Estimated by a model fitted to DFT

Formula; Method; Remark; Result
dihafnium silicide (211) (I4/mcm)/sodium peroxide (10-10) (P-62m) interface; ML-estimated r²SCAN+rVV10; this method failed a lab check: work of separation; work of separation per unit area 3.3 J/m^2
aluminum (111) (Fm-3m)/sodium azide (01-12) (R-3m) interface; ML-estimated r²SCAN+rVV10; this method failed a lab check: work of separation; work of separation per unit area 0.3 J/m^2
copper germanium selenide (010) (Cc)/lithium telluride (110) (Fm-3m) interface; ML-estimated r²SCAN+rVV10; -; work of separation per unit area 0.4 J/m^2
yttrium diboride (10-11) (P6/mmm)/calcium pyrovanadate (001) (P-1) interface; ML-estimated r²SCAN+rVV10; this method failed a lab check: work of separation; work of separation per unit area 1.6 J/m^2
ruthenium dioxide (100) (P42/mnm)/tantalum carbide (100) (Fm-3m) interface; ML-estimated r²SCAN+rVV10; -; work of separation per unit area 2.2 J/m^2
thulium (0001) (P63/mmc)/Ni3Sn4 (20-1) (C2/m) interface; ML-estimated r²SCAN+rVV10; -; work of separation per unit area 3.2 J/m^2
scandium nitride (100) (Fm-3m)/antimony selenide (100) (Pnma) interface; ML-estimated r²SCAN+rVV10; -; work of separation per unit area 0.4 J/m^2
titanium aluminide (101)/anti-CdI2-type tantalum hemicarbide (01−11) stack; ML-estimated r²SCAN+rVV10; this method has passed no lab check, and failed one on pairs that react; interface separation energy 3.9 J/m^2
tantalum diarsenide (10-1) (C2/m)/indium bismuthide (001) (P4/nmm) interface; ML-estimated r²SCAN+rVV10; -; work of separation per unit area 0.6 J/m^2
indium (001) (I4/mmm)/magnesium orthosilicate (100) (Pnma) interface; ML-estimated r²SCAN+rVV10; this method failed a lab check: work of separation; work of separation per unit area 0.6 J/m^2
cerium (001)/cubic perovskite-type strontium molybdate(IV) (110) stack; ML-estimated r²SCAN+rVV10; this method has passed no lab check, and failed one on pairs that react; interface separation energy 2.9 J/m^2
niobium-germanium (110) (Pm-3n)/palladium (111) (Fm-3m) interface; ML-estimated r²SCAN+rVV10; -; work of separation per unit area 5.1 J/m^2
titanium ditelluride (0001) (P-3m1)/tantalum arsenide (103) (I41md) interface; ML-estimated r²SCAN+rVV10; -; work of separation per unit area 0.4 J/m^2
P21/c Ca3WO6(001) on P21/c Sr2B2O5(100); ML-estimated r²SCAN+rVV10; -; work of separation per unit area 1 J/m^2
platinum monogermanide (101) (Pnma)/MnGa (001) (P4/mmm) interface; ML-estimated r²SCAN+rVV10; -; work of separation per unit area 3.3 J/m^2
Pm-3m TmAu(111) on R3m MoS2(0001); ML-estimated r²SCAN+rVV10; this method failed a lab check: work of separation; work of separation per unit area 1.5 J/m^2